Machine-learning estimates, not calculations

{"compound": "R-3c GaBO3(10-11)/Pbam Ca2SnO4(101) interface", "method": "estimated r²SCAN+rVV10", "work of separation [J/m²]": 1.1}
{"compound": "Pm-3m PaIr3(110)/P-6m2 NbN(10-10) interface", "method": "estimated r²SCAN+rVV10", "work of separation [J/m²]": 3.49}
{"compound": "Im-3m Mo(111)/P-3m1 MgAl2C2(0001) interface", "method": "estimated r²SCAN+rVV10", "remark": "this method failed a lab check: work of separation", "work of separation [J/m²]": 2.52}
{"compound": "I4/mmm SrGa4(101)/P-3m1 Ge2Sb2Te5(0001) interface", "method": "estimated r²SCAN+rVV10", "remark": "this method failed a lab check: work of separation", "work of separation [J/m²]": 0.82}
{"compound": "Im-3m Cr(100) on R-3m LaCuO2(01-12)", "method": "estimated r²SCAN+rVV10", "remark": "this method failed a lab check: work of separation", "work of separation [J/m²]": 1.66}
{"compound": "P63/mcm Zr5Al3C(10-10) on P63/mcm Mn5Ge3(10-10)", "method": "estimated r²SCAN+rVV10", "work of separation [J/m²]": 2.77}
{"compound": "Im-3m Mo(111) on Fm-3m LiBr(100)", "method": "estimated r²SCAN+rVV10", "remark": "this method failed a lab check: work of separation", "work of separation [J/m²]": 0.82}
{"compound": "Pm-3m BaZrO3(100) on P42/mnm MnF2(110)", "method": "estimated r²SCAN+rVV10", "work of separation [J/m²]": 0.97}
{"compound": "Fm-3m Al(111)/Imma BaAg2(011) interface", "method": "estimated r²SCAN+rVV10", "work of separation [J/m²]": 1.33}
{"compound": "Fm-3m PbTe(100)/P21/c Ag2SiS3(001) interface", "method": "estimated r²SCAN+rVV10", "work of separation [J/m²]": 0.59}
{"compound": "Fm-3m TaC(100)/R-3m Bi2Te3(0001) interface", "method": "estimated r²SCAN+rVV10", "remark": "this method failed a lab check: work of separation", "work of separation [J/m²]": 0.65}
{"compound": "Al(111) on MoO3(100) (molybdite structure)", "method": "estimated r²SCAN+rVV10", "remark": "this method failed a lab check: a work of adhesion's change between two substrates", "work of separation [J/m²]": 2.31}
{"compound": "Pm-3m YAg(100)/P4/nmm TmOI(001) interface", "method": "estimated r²SCAN+rVV10", "remark": "this method failed a lab check: work of separation", "work of separation [J/m²]": 1.01}
{"compound": "Cmc21 WP2(010)/Cmcm LaRh(010) interface", "method": "estimated r²SCAN+rVV10", "work of separation [J/m²]": 2.41}
{"compound": "P6/mmm NbAu2(10-10) on P42/mnm GeO2(100)", "method": "estimated r²SCAN+rVV10", "remark": "this method failed a lab check: work of separation", "work of separation [J/m²]": 2.46}
{"compound": "Pm-3m YPd3(100)/Cmcm LaRh(010) interface", "method": "estimated r²SCAN+rVV10", "work of separation [J/m²]": 3.09}
{"compound": "P3121 Te(10-10)/R-3m CuGaO2(01-12) interface", "method": "estimated r²SCAN+rVV10", "work of separation [J/m²]": 0.5}
{"compound": "Pm-3m Ti3AlN(110)/Pnma ScAlO3(100) interface", "method": "estimated r²SCAN+rVV10", "remark": "this method failed a lab check: work of separation", "work of separation [J/m²]": 2.65}
{"compound": "Pnma NiGe(001)/P63/mmc Hf(10-10) interface", "method": "estimated r²SCAN+rVV10", "work of separation [J/m²]": 3.77}
{"compound": "Pmmn Cu3Al(100) on C2/m MgV2O6(10-1)", "method": "estimated r²SCAN+rVV10", "remark": "this method failed a lab check: work of separation", "work of separation [J/m²]": 1.15}
{"compound": "R-3m RbLaO2(0001)/C2/c Nb2O5(001) interface", "method": "estimated r²SCAN+rVV10", "work of separation [J/m²]": 0.34}
{"compound": "Fm-3m VH2(110)/P4/nmm BaZrN2(001) interface", "method": "estimated r²SCAN+rVV10", "remark": "this method failed a lab check: work of separation", "work of separation [J/m²]": 1.92}
{"compound": "I4/mcm W2B(001)/Fm-3m PrN(100) interface", "method": "estimated r²SCAN+rVV10", "remark": "this method failed a lab check: work of separation", "work of separation [J/m²]": 3.06}
{"compound": "Fd-3m LaRu2(100)/P63/mcm Zr5Al3C(10-10) interface", "method": "estimated r²SCAN+rVV10", "work of separation [J/m²]": 3.53}